Formula  Symmetry  Theory  Predicted band gap [eV]
Ag1 Ba2 Ca5 O32 W8  P1, triclinic  ML-hybrid DFT (HSE06)  2.0
Co1 Mg30 Mn1 O32  P4/mmm, tetragonal  ML-hybrid DFT (HSE06)  4.0
Ni1 P6 Pd1  C2/m, monoclinic  ML-hybrid DFT (HSE06)  0.0
Ba1 Bi1 Ge1 N1 Sr1  P-4m2, tetragonal  ML-hybrid DFT (HSE06)  0.0
As6 Cd3 K3 Sb1  P63/mmc, hexagonal  ML-hybrid DFT (HSE06)  0.7
Al1 As2 Cs6 Li5 S2 Se2  Pccm, orthorhombic  ML-hybrid DFT (HSE06)  2.2
GeS2  P6222  ML-hybrid DFT (HSE06)  3.0
Sr8InSn7O24  P-1  ML-hybrid DFT (HSE06)  0.0
YHfONS  P3m1  ML-hybrid DFT (HSE06)  3.1
Ag6 Sn1 Te1  P4/mmm, tetragonal  ML-hybrid DFT (HSE06)  0.0
Ag2 Ga1 Te4 Tl1  I4/m, tetragonal  ML-GW (G0W0 from r2SCAN)  0.5
Sr12Mn6O23  P-1  ML-hybrid DFT (HSE06)  1.9
Ba4 O10 Ti3  C2/c, monoclinic  ML-hybrid DFT (HSE06)  4.3
ordered RbInTe1.5Se0.5  Fmm2, orthorhombic  ML-hybrid DFT (HSE06)  2.1
TiP2O7  P63/m  ML-G0W0 with spin-orbit coupling  5.7
Fr2 I6 Mo1 Na1  Fm-3m, cubic  ML-hybrid DFT (HSE06)  2.5
C8H6BrNS  P212121  ML-DD-r2SCANH with spin-orbit coupling  5.1
K4La3Pa3Pb2N6O9  Fmmm  ML-hybrid DFT (HSE06)  1.8
LiSc3Sb2TeS  P-4m2  ML-hybrid DFT (HSE06)  0.0
H7C14NO2F6  P-1  ML-hybrid DFT (HSE06)  3.4
Ba6 Be3 C3 N14 W2  P21/c, monoclinic  ML-DD-r2SCANH with spin-orbit coupling  4.3
As1 Li1 Ni2 Se4  I-4, tetragonal  ML-hybrid DFT (HSE06)  0.7
Ba8 P7 Te22  R-3m, rhombohedral  ML-hybrid DFT (HSE06)  0.1
O6 Ra2 Sr1 Te1  Fm-3m, cubic  ML-hybrid DFT (HSE06)  5.1